compound & symmetry & case & method & remark & acceptor ionization energy (-/0) [eV] \\
\hline
Cs2Cu2PoTe4Se2S & P-3m1 & Te on Cu's site & ML-HSE06 & further charges may be stable & 0.75 \\
Ge(SO₃)₂ & P2₁/c & N_O & ML-DD-RSH-CAM & further charges may be stable & 4.22 \\
BaGe₂SnS₄ & P3₁21 & v_Ge & ML-r2SCAN with HSE06 band edges & further charges may be stable & 0.25 \\
Nb2PS10 & P21212 & N on S's site & ML-r2SCAN+rVV10 with HSE06 band edges & further charges may be stable & 0.94 \\
NaAmSe₂O₇F & Cc & v_Am & ML-HSE06 & further charges may be stable & 1.16 \\
AgZnPO₄ (silver zinc phosphate) & P2₁/c & Li_Zn & ML-r2SCAN with HSE06 band edges & further charges may be stable & 1.47 \\
Ag2ZnSiSe4 & Pmn21 & Ag vacancy & ML-r2SCAN with HSE06 band edges & further charges may be stable & 0.08 \\
GaAsO₄ (gallium(III) arsenate) & P3₁21 & Hᵢ & ML-DD-RSH-CAM & further charges may be stable & 6.76 \\
InSn₂PS₄ & I-42m & v_In & ML-HSE06 & further charges may be stable & 0.30 \\
Y₄MnTe₇ & Cm & Yᵢ & ML-r2SCAN with HSE06 band edges & further charges may be stable & 1.24 \\
GaNbO₄ (gallium orthoniobate) & P-1 & Hᵢ & ML-DD-RSH-CAM & further charges may be stable & 5.77 \\
Y₃O₄Br & Cmcm & Rh_O & ML-HSE06 & further charges may be stable & 3.49 \\